Crystal & Space group & Case & Functional & Remark & Result \\
\hline
C2/m CuAl(001) on I4/mmm Ba2PbO4(001) & - & - & ML-r2SCAN+rVV10 with HSE06 band edges & this method failed a lab check & n-type barrier height -0.2 eV \\
amorphous Ta62Al31La7 oxide & - & - & ML-r2SCAN+rVV10 & a learned potential made the glass & per-atom formation energy -3.1 eV atom⁻¹ \\
trigonal yttrium sesquioxide & P-3m1 & chlorine at the oxygen position, growth conditions giving the lowest defect formation energy & ML-r2SCAN with HSE06 band edges & further charges may be stable & formation energy for EF in the middle of the band gap 0.1 eV \\
solid solution of sodium in tantalum at a temperature of 800 K & - & - & ML-DFT-r2SCAN & - & free energy of grain boundary segregation -1.0 eV \\
orthorhombic ordered W0.75Mo0.25Se2 & C222_1 & - & ML-r2SCAN+rVV10 & - & αV/3 at 300 K 8 ppm/K \\
Mg2ZnP2 & P3m1 & - & ML-HSEsol & - & ion-clamped dielectric constant 9 \\
In0.5Al0.5As0.1875P0.8125/InAlP (In content 62.5%) heterostructure, strained to GaAs (001) & - & - & ML-HSE06 with spin–orbit coupling & this method failed a lab check & valence-band edge of the first layer above that of the second layer 0.0 eV \\
trigonal BiMn2O6(0001) surface & P-31m & - & ML-DFT-r2SCAN & - & meta-GGA (r2SCAN) adsorption energy for *O 3.2 eV \\